Formula; Space group; Functional; Volume-specific absorption cross-section σ_abs/V of a small sphere in H₂O (700–1350 nm) [μm²/μm³]
Ba1 Pt1; Pnma; ML-r2SCAN; 5.43